Source of all values: a machine-learned model estimating the named method's output, not calculations or measurements. Some random noise has been added.

The entry for interstitial Cl at the buried interface of Yb-covered Si(111) (remark: an idealized interface) records the ML-r2SCAN dopant segregation energy as -4.0 eV.
The segregation energy (minimum dopant energy over interface sites minus its energy within the semiconductor) that ML-r2SCAN assigns to an extra Co atom between lattice sites at an interface site in the amorphous Ta0.6Si0.4O2.3/Si(001) stack (remark: an idealized interface; a learned potential made the glass) is -0.3 eV.
The ML-r2SCAN number for the segregation energy (negative when the best interface site is more stable than a site inside the semiconductor) of the P_Si substitutional defect at the interface between ScSb and Si(001) (remark: an idealized interface) is about -1.4 eV.
For a single Be atom replacing Si at the interface of HfRu on Si(001) (remark: an idealized interface), the ML-r2SCAN interfacial dopant segregation energy is -1.53 eV.
For an interstitial H atom at the interface of Er (hcp) on SiGe(001) (remark: an idealized interface), the segregation energy per dopant atom expected from ML-r2SCAN is -2.17 eV.
Using ML-r2SCAN, we find that the interface segregation energy (lowest-energy interface site minus semiconductor bulk site) for Sc5Sn3 on Si(001) with the O_i defect at the interface (remark: an idealized interface) is -1.02 eV.
The interfacial dopant segregation energy that ML-r2SCAN assigns to an interface between RhSi and Si(110) containing N substituting for Si (remark: an idealized interface) is about -1.84 eV.
Result for a substitutional In atom at the Si(110) face beneath a layer of YCu5 (remark: an idealized interface), ML-r2SCAN level, solute segregation energy (energy with the dopant at its preferred interface site less that with it in the semiconductor): -1.32 eV.
Density functional theory with ML-r2SCAN puts the solute segregation energy (energy with the dopant at its preferred interface site less that with it in the semiconductor) for the Sc/Si(001) heterointerface hosting an interstitial Zr atom (remark: an idealized interface) at -1.7 eV.
Going by ML-r2SCAN, the energy of segregation (dopant at the optimal interface site minus dopant in the semiconductor) for a single Mg atom replacing Si at the amorphous Al0.6Ti0.4O1.7/Si(001) interface (remark: an idealized interface; a learned potential made the glass) should be -1.0 eV.
The ML-r2SCAN prediction for the segregation energy (energy change on moving the dopant from inside the semiconductor to its most stable interface site) of interstitial Au in the interfacial region of Sr/Si(110) (remark: an idealized interface) is -2.94 eV.
What does ML-r2SCAN give for the segregation energy (best interface site versus semiconductor bulk, negative values favour pile-up) of a single Li interstitial at the amorphous Ta0.7Ga0.3O2.2/Si(001) interface (remark: an idealized interface; a learned potential made the glass)? about -1.7 eV.
For reference, the ML-r2SCAN minimum segregation energy (interface minus semiconductor interior, at the most favourable site) for the CaSi/Si(110) heterointerface hosting substitutional Be (remark: an idealized interface) is about -1.3 eV.
When one Pd atom in an interstitial position placed at the Ni3Ge (Cu3Au type)-on-Si(111) interface (remark: an idealized interface) is treated with ML-r2SCAN, the segregation energy (minimum dopant energy over interface sites minus its energy within the semiconductor) is -1.8 eV.
This section concerns a single Mn interstitial at the interface that Ge(110) forms with Ti5Si3 (remark: an idealized interface), whose interfacial dopant segregation energy in ML-r2SCAN is -3.3 eV.
Result for a single N atom replacing Si at the interface of Si3Ge(001) with an overlayer of amorphous Sc2O3 (remark: an idealized interface; a learned potential made the glass), ML-r2SCAN level, minimum segregation energy (interface minus semiconductor interior, at the most favourable site): -1.9 eV.
Based on ML-r2SCAN, the energy of segregation (dopant at the optimal interface site minus dopant in the semiconductor) for the V (bcc)/Ge(001) heterointerface hosting the Ga_Ge substitutional defect (remark: an idealized interface) is estimated at about -0.7 eV.
